Machine-learning estimates, not calculations

Calculations on the As_O-Cr_i pair in c-In2O3 with ML-HSE06 yield an association energy for As_O(+5) + Cr_i(+3) → As_O–Cr_i(+8) of -3.01 eV.
With ML-HSE06, we obtain for Li on B's site next to Ti on B's site in cubic BN (remark: shallow levels aren't counted) a position of the +1/0 level above the VBM of 0.65 eV.
With ML-predicted HSE06, we obtain for a single Na atom replacing Hf with interstitial H as its nearest neighbour in monoclinic HfO2 [P21/c] a binding energy evaluated at mid-gap of 1.38 eV.
With surrogate HSE06, we obtain for a complex of the Ba-on-Zr substitution and La occupying one Zr site at nearest-neighbour separation in monoclinic ZrO2 [P21/c] a complex binding energy for total charge -3 of -0.09 eV.
Calculations on S at a site normally held by C with the Be_Si substitutional defect as its nearest neighbour in 3C-SiC with estimated HSE06 yield an energy released by the reaction Be_Si(-1) + S_C(+2) → Be_Si–S_C(+1) of 2.07 eV.
With ML-predicted r2SCAN, we obtain for vacancy-assisted F on Si sites (with V_Si) in charge state 0 in Si [Fd-3m] (diamond-cubic) a diffusion barrier of 2.28 eV.
Calculations on the Al_La-Mo_La pair in hexagonal La2O3 [P-3m1] with ML-estimated HSE06 yield a reaction energy gain for Al_La(-1) + Mo_La(-2) → Al_La–Mo_La(-3) of 0.32 eV.
Calculations on the C_O-Fe_Ga complex in beta-Ga2O3 with ML-predicted HSE06 yield a binding energy for all-neutral constituents of 0.02 eV.
With estimated HSE06, we obtain for a complex of a single Nb atom replacing Al and Cl at a site normally held by O at nearest-neighbour separation in alpha-Al2O3 (remark: shallow levels aren't counted) a +2/+1 thermodynamic level (from VBM) of 4.38 eV.
With surrogate HSE06, we obtain for a vacant zinc site beside tellurium replacing an oxygen atom in wurtzite ZnO [P63mc] a binding energy of the pair in charge state +1 of 4.5 eV.
With surrogate HSE06, we obtain for the Cr interstitial adjacent to an interstitial Be atom in wurtzite GaN (remark: shallow levels aren't counted) a +1/0 thermodynamic level below the CBM of 0.08 eV.
Calculations on a nearest-neighbor pair of a hydrogen atom at an interstitial site and a beryllium atom occupying a hafnium site in hafnon, HfSiO4 with estimated HSE06 (remark: shallow levels aren't counted) yield a transition level above valence band (-1/-3) of 6.16 eV.
With ML-predicted HSE06, we obtain for the Si_Ge-Zn_Ge pair in diamond-cubic Ge a binding energy of the neutral pair of -0.05 eV.
Calculations on the Al_Hf-Co_i complex in HfZrO4 [Pc] (an ordered alloy) with estimated HSE06 (remark: shallow levels aren't counted) yield a +2/+1 level, VBM-referenced of 1.81 eV.
Calculations on Fe at an Al site paired with a Nb_Al substitution in wurtzite AlN [P63mc] with ML-estimated HSE06 yield a binding energy (positive if they attract) (Fe_Al(-1) + Nb_Al(-1) → Fe_Al–Nb_Al(-2)) of 0.31 eV.
With ML-HSE06, we obtain for a nearest-neighbor pair of W replacing a C atom and S in place of one C atom in cubic diamond (C) (remark: shallow levels aren't counted) a ε(+1/0) measured down from the conduction band edge of 2.18 eV.
With surrogate HSE06, we obtain for the +2 state of Co interstitial in rutile TiO2 an energy barrier for diffusion (excluding formation) of 0.63 eV.
With ML-HSE06, we obtain for the Al_Ge-Mg_Ge complex in α-quartz GeO2 [P3121] (remark: shallow levels aren't counted) an energy of the -1/-2 transition above the valence band top of 3.38 eV.
Calculations on N substituting for O paired with a Be_i interstitial in cubic Y2O3 [Ia-3] with surrogate HSE06 (remark: shallow levels aren't counted) yield a transition level for +4/+2 relative to the VBM of 1.11 eV.
Calculations on beryllium replacing a tin atom paired with substitutional niobium on the tin sublattice in rutile SnO2 with surrogate HSE06 (remark: shallow levels aren't counted) yield a location of ε(+2/+1) above the valence band edge of 0.14 eV.
Calculations on Cd on In's site next to In on Ga's site in In0.5Ga0.5As, with In and Ga in alternate (001) planes (the real alloy is mostly random) with ML-HSE06 yield an equilibrium binding energy at the valence band's top of -0.04 eV.
Calculations on mobile interstitial Fe with charge +3 in GaAs (zinc-blende) with estimated r2SCAN yield a migration enthalpy of 0.85 eV.
With ML-HSE06, we obtain for P occupying one Si site immediately neighbouring the Ge_i defect in zinc-blende SiGe [F-43m] (an ordered alloy) (remark: shallow levels aren't counted) a +1/0 thermodynamic level (from VBM) of 0.9 eV.
Calculations on a complex of substitutional O on the Ti site and the P-on-Ti substitution at nearest-neighbour separation in tetragonal SrTiO3 with ML-predicted HSE06 (remark: shallow levels aren't counted) yield an energy of the -1/-3 transition above the valence band top of 3.28 eV.